Estimates for ideal, clean interfaces

compound & method & remark & result \\
\hline
Cu$_{3}$Au(111) on molybdenum disilicide (101) (molybdenum disilicide structure) & ML-r²SCAN+rVV10 & this method has passed no lab check, and failed one on pairs that react & ideal work of separation (W$_{sep}$) 3.15 J m-2 \\
cubic ScNi$_{2}$(100) with a cubic LuMg(100) overlayer & ML-r²SCAN+rVV10 & - & separation work 3.29 J m-2 \\
Fm-3m NaBr(100) on I4/mmm SnF4(001) & ML-r²SCAN+rVV10 & - & separation work 0.27 J m-2 \\
tetragonal Mn$_{3}$Ga(001) with a hexagonal dysprosium(10$\bar{1}$0) overlayer & ML-r²SCAN+rVV10 & - & separation work 2.63 J m-2 \\
Pm-3m YPt3(110) on R-3m SrCN2(01-12) & ML-r²SCAN+rVV10 & this method failed a lab check: work of separation & separation work 1.52 J m-2 \\
monoclinic Nb$_{2}$Se(001) with a tetragonal yttrium tetraboride (001) overlayer & ML-r²SCAN+rVV10 & - & separation work 1.79 J m-2 \\
rhombohedral RbDyO$_{2}$(10$\bar{1}$4) with a trigonal BaMg$_{2}$P$_{2}$(0001) overlayer & ML-r²SCAN+rVV10 & - & separation work 0.96 J m-2 \\
monoclinic manganese phosphorus trisulfide (001) with a silicon carbide (111)B [F$\bar{4}$3m] overlayer & ML-r²SCAN+rVV10 & - & separation work 0.77 J m-2 \\
rhombohedral RbLuO$_{2}$(0001) with an orthorhombic Pd$_{2}$B(101) overlayer & ML-r²SCAN+rVV10 & this method failed a lab check: work of separation & separation work 0.56 J m-2 \\
hexagonal CaAgP(10$\bar{1}$0) with a tetragonal Cs$_{2}$HgO$_{2}$(001) overlayer & ML-r²SCAN+rVV10 & - & separation work 0.61 J m-2 \\
nickel(001) on platinum silicide (011) (MnP structure) & ML-r²SCAN+rVV10 & this method has passed no lab check, and failed one on pairs that react & ideal work of separation (W$_{sep}$) 3.66 J m-2 \\
orthorhombic lithium phosphate (101) with an orthorhombic SrN$_{6}$(001) overlayer & ML-r²SCAN+rVV10 & - & separation work 0.77 J m-2 \\
orthorhombic barium magnesium fluoride (010) with a rhombohedral sodium yttrium sulfide (10$\bar{1}$4) overlayer & ML-r²SCAN+rVV10 & - & separation work 0.78 J m-2 \\
I4/mmm WSi2(001) on C2/c LuNbO4(010) & ML-r²SCAN+rVV10 & this method failed a lab check: work of separation & separation work 1.18 J m-2 \\
Pnma ZrPtGe(100) on Im-3m Mo(100) & ML-r²SCAN+rVV10 & - & separation work 4.02 J m-2 \\
cubic copper(110) with a trigonal titanium ditelluride (0001) overlayer & ML-r²SCAN+rVV10 & - & separation work 1.3 J m-2 \\